Estimates, from a fitted model

# ML-estimated fundamental band gap [eV]; ML-estimated volume per atom [Å³]; ML-estimated thermal conductivity [W/(cm K)]; ML-estimated Debye temperature [K]
CdSe0.94S0.06 = 1.7 28 0.0441 180
BaSr$_3$Ge$_{1.94}$Sn$_{0.06}$ (Pmc2$_1$) = 0.8 35 0.0070 200
Lu1.99ZnPd0.01Se4 = 1.8 26 0.0213 220
N1.3C0.7 = 4.8 10.3 0.433 530
Sr5V4O15 = 3.3 14.2 0.0199 380
Ca(AsO2)2 = 4.1 15.6 0.0258 310
BaAg$_2$S$_{1.5}$Se$_{0.5}$ = 1.8 24 0.0052 200
MnRbI$_3$ = 3.4 39 0.0059 110
Ta$_2$PtPb$_3$O$_9$ = 2.4 13.9 0.0144 280
SnCu$_2$BeTe$_4$ = 0.9 26 0.0373 240
InPO3 = 4.1 14.6 0.0485 280
Na3Eu2Ag2Cd3P5 = 1.0 23 0.0135 230
TiGeAs0.12N1.88 (Pna21) = 1.3 12.3 0.068 530
Al7P3As4 = 2.1 22 0.303 430
Mg$_2$CaSeSO$_9$ = 6.0 12.3 0.0209 470
Sn$_{0.96}$Ge$_{0.04}$Te = 0.23 32 0.0233 200
Be$_3$P$_{0.6}$Sb$_{1.4}$ = 0.67 15.8 0.103 400
CuAlI$_2$ = 2.8 31 0.0164 150
ZrBi$_{12}$O$_{20}$ = 3.1 16.1 0.0107 250
Ba$_{0.6}$Ca$_{2.4}$V$_2$O$_8$ = 3.5 13.8 0.0217 420
Ti$_2$Sr$_2$Ge$_5$O$_{16}$ = 3.9 13.4 0.0197 450
Tl1.26Sb0.74Te2S = 0.71 31 0.00445 130
WRe$_2$O$_6$ (P-1) = 0.60 11.1 0.087 460
SiAsSe = 1.6 24 0.0335 210
K$_2$MgSe$_2$O$_6$ = 5.4 15.0 0.0179 350
AgGa$_3$As$_2$O$_2$ (P-4m2) = 0.9 17.1 0.0228 280
Tb$_8$Sb$_2$Se$_{15}$ = 1.3 25 0.0072 230
NiCaF$_4$ = 5.8 12.4 0.0349 460
ZnO0.9S0.1 = 2.9 12.8 0.112 410
RbSbBr$_4$ = 2.7 36 0.00380 120
Br$_6$Pb$_4$O = 3.1 29 0.00336 120
Ba$_3$ScLaO$_6$ = 4.4 17.9 0.0123 330